Task: estimate the ML-DFT (r2SCAN) result for Ir4In5Ga2 (P2/m).
Answer: ħω_p 3.77 eV

Q: What does ML-DFT (r2SCAN) give for BaCuP2Pd (I-4m2)?
A: The ħω_p is 4.24 eV.

Task: estimate the ML-DFT (r2SCAN) result for Au2InSm (Fm-3m).
Answer: ħω_p 6.13 eV

Task: estimate the ML-DFT (r2SCAN) result for B2BaC16 (Cmmm).
Answer: ħω_p 3.09 eV

Q: What does ML-DFT (r2SCAN) give for FeSiTb (Pnma)?
A: The ħω_p is 1.63 eV.

Q: What does ML-DFT (r2SCAN) give for La2GaSn8 (P4/mmm)?
A: The ħω_p is 4.93 eV.

Task: estimate the ML-r2SCAN+rVV10 result for Nb2NiTe6 (C2/m).
Answer: ħω_p 2.01 eV

Task: estimate the ML-DFT (r2SCAN) result for Ag5GaSe (P4/mmm).
Answer: ħω_p 5.08 eV